Estimates, from a fitted model

Columns: ML-estimated Debye temperature θ_D [K]; ML-estimated mean atomic volume [Å³]
F2: 157 15.15
Yb6Pt4Al43 intermetallic: 371 18.27
SrB2C: 613 12.89
LuTlPd4 intermetallic: 218 17.12
SiP2Os2: 362 14.14
cubic GdAuNb4 intermetallic (F-43m, #216): 249 19.53
YAl4RhGa2: 394 17.65
LaSnPd: 239 23.9
chromium mercury nitride Cr3HgN: 417 12.47
CsTeSe: 125 39.9
calcium platinum tin antimonide CaPt0.3Sn0.7Sb: 237 26.9
GaAsSe: 236 23.5
monoclinic Zn(BS2)2 (Cc, #9): 446 16.31
Ni0.5Se0.5Bi3: 124 28.6
SrGa0.58Al0.42Si: 324 24.5
HgS0.25Te0.75: 138 31.0